Estimates, from a fitted model

For each compound: ML-estimated bandgap [electron-volts]; ML-estimated mean atomic volume [Å³]
In0.94Al0.06Sb, 0.33, 34
In0.9Ga0.1As, 0.48, 27
RbSmPdS4, 1.5, 25
CuBi0.85Cr0.15O2Br, 1.6, 18.1
AsRb2AgS4, 2.2, 29
PO4, 5.1, 15.0
BaK2Se2, 3.2, 36
Co0.6Ni0.4Sb2O6, 2.2, 11.1